Estimated by a model fitted to DFT

| crystal | method | remark | result |
|---|---|---|---|
| InP(111)B/SrZn$_2$P$_2$(0001) interface | estimated r²SCAN+rVV10 | - | work per unit area to separate the interface into two free surfaces 1.15 J/m² |
| W$_2$B(101)/Cd(10-10) interface | estimated r²SCAN+rVV10 | - | work per unit area to separate the interface into two free surfaces 2.59 J/m² |
| YH$_2$(111)/ZnCl$_2$(100) interface | estimated r²SCAN+rVV10 | this method failed a lab check: work of separation | work per unit area to separate the interface into two free surfaces 1.26 J/m² |
| TiAl$_3$(001)/NdOBr(001) interface | estimated r²SCAN+rVV10 | this method failed a lab check: work of separation | work per unit area to separate the interface into two free surfaces 0.41 J/m² |
| KZnF$_3$(100)/UO$_3$(100) interface | estimated r²SCAN+rVV10 | - | work per unit area to separate the interface into two free surfaces 0.99 J/m² |
| TaO$_2$(110)/BaAg$_5$(0001) interface | estimated r²SCAN+rVV10 | - | work per unit area to separate the interface into two free surfaces 1.16 J/m² |
| P21/c Co2Al9(101) on P63/mmc Ti2GaN(0001) | estimated r²SCAN+rVV10 | - | work per unit area to separate the interface into two free surfaces 4.31 J/m² |
| TaVO$_5$(010)/InN(0001)A interface | estimated r²SCAN+rVV10 | - | work per unit area to separate the interface into two free surfaces 1.8 J/m² |
| ThP(100)/Zr$_5$Ge$_3$(10-10) interface | estimated r²SCAN+rVV10 | - | work per unit area to separate the interface into two free surfaces 2.56 J/m² |
| Fe$_3$Si(110)/LaRh$_2$(100) interface | estimated r²SCAN+rVV10 | - | work per unit area to separate the interface into two free surfaces 3.34 J/m² |
| PtCoO$_2$(0001)/AlPO$_4$(0001) interface | estimated r²SCAN+rVV10 | this method failed a lab check: work of separation | work per unit area to separate the interface into two free surfaces 2.7 J/m² |
| CsHgF$_3$(110)/Li$_3$Sb(100) interface | estimated r²SCAN+rVV10 | - | work per unit area to separate the interface into two free surfaces 2.05 J/m² |
| Au(100)/YNiSb(110) interface | estimated r²SCAN+rVV10 | this method failed a lab check: work of separation | work per unit area to separate the interface into two free surfaces 2.31 J/m² |
| BaPd(010)/RuO$_2$(100) interface | estimated r²SCAN+rVV10 | - | work per unit area to separate the interface into two free surfaces 2.14 J/m² |
| V(110)/CaO(100) interface | estimated r²SCAN+rVV10 | this method failed a lab check: work of separation | work per unit area to separate the interface into two free surfaces 1.43 J/m² |
| AgYTe$_2$(101)/BaPdS$_2$(010) interface | estimated r²SCAN+rVV10 | - | work per unit area to separate the interface into two free surfaces 0.39 J/m² |
| PrHg(110)/SrPd$_5$(0001) interface | estimated r²SCAN+rVV10 | - | work per unit area to separate the interface into two free surfaces 3.48 J/m² |
| BaTe$_2$(101)/BaTe(100) interface | estimated r²SCAN+rVV10 | - | work per unit area to separate the interface into two free surfaces 0.47 J/m² |
| Pt(100)/Cu$_2$HgSiTe$_4$(001) interface | estimated r²SCAN+rVV10 | this method failed a lab check: work of separation | work per unit area to separate the interface into two free surfaces 2.44 J/m² |
| Ce(111) on top of VN(001) | estimated r²SCAN+rVV10 | this method has passed no lab check, and failed one on pairs that react | reversible work per unit area to separate the interface into two free surfaces 2.65 J/m² |
| Sr(111) on top of CaO(110) | estimated r²SCAN+rVV10 | this method failed a lab check: a work of adhesion's change between two substrates | reversible work per unit area to separate the interface into two free surfaces 1.1 J/m² |
| CuAu(001)/SrTl(100) interface | estimated r²SCAN+rVV10 | - | work per unit area to separate the interface into two free surfaces 2.51 J/m² |
| HfH$_2$(112)/V$_3$S(110) interface | estimated r²SCAN+rVV10 | - | work per unit area to separate the interface into two free surfaces 3.02 J/m² |
| NaNO$_3$(10-14)/CaSe(100) interface | estimated r²SCAN+rVV10 | - | work per unit area to separate the interface into two free surfaces 0.34 J/m² |
| Ba(110) on ReB2(10−10) (rhenium diboride structure) | estimated r²SCAN+rVV10 | this method has passed no lab check, and failed one on pairs that react | reversible work per unit area to separate the interface into two free surfaces 2.5 J/m² |
| PdCu$_3$(110)/4H SiC(11-20) interface | estimated r²SCAN+rVV10 | this method failed a lab check: work of separation | work per unit area to separate the interface into two free surfaces 2.81 J/m² |
| Ni(001) on top of Si-ended W$_5$Si$_3$(110) | estimated r²SCAN+rVV10 | this method has passed no lab check, and failed one on pairs that react | reversible work per unit area to separate the interface into two free surfaces 4.51 J/m² |
| NbGe$_2$(10-10)/CuRhO$_2$(10-14) interface | estimated r²SCAN+rVV10 | this method failed a lab check: work of separation | work per unit area to separate the interface into two free surfaces 2.64 J/m² |
| MgTiO$_3$(0001)/ZnGeO$_3$(0001) interface | estimated r²SCAN+rVV10 | - | work per unit area to separate the interface into two free surfaces 2.24 J/m² |
| Pd$_7$Se$_2$(100)/LaZn(111) interface | estimated r²SCAN+rVV10 | - | work per unit area to separate the interface into two free surfaces 3.8 J/m² |
| P-6m2 LiPd(10-10) on R-3m RbTmO2(10-14) | estimated r²SCAN+rVV10 | this method failed a lab check: work of separation | work per unit area to separate the interface into two free surfaces 0.97 J/m² |
| P-6m2 TaN(11-20) on Pnma LaYO3(110) | estimated r²SCAN+rVV10 | this method failed a lab check: work of separation | work per unit area to separate the interface into two free surfaces 2.24 J/m² |